Machine-learning estimates, not calculations

When the nearest-neighbour configuration of In substituting for Si and the Ag_Hf substitutional defect in zircon-type HfSiO4 is calculated with ML-HSE06 (remark: shallow levels aren't counted), the thermodynamic -1/-2 level above the valence band is 1.37 eV.
We ran estimated HSE06 on the first-neighbour pair formed by Cl occupying one O site and interstitial O in rutile TiO2 in P42/mnm (remark: shallow levels aren't counted) and found that its ε(+1/-1) measured down from the conduction band edge is 1.55 eV.
We ran ML-estimated HSE06 on O replacing a C atom beside substitutional F on the C sublattice in 4H-SiC (remark: shallow levels aren't counted) and found that its +3/+2 charge-state transition energy above the VBM is 1.44 eV.
We ran surrogate HSE06 on N on the Ge sublattice and a single C interstitial on neighbouring sites in diamond-cubic Ge (remark: shallow levels aren't counted) and found that its energy of the 0/-1 transition above the valence band top is 0.52 eV.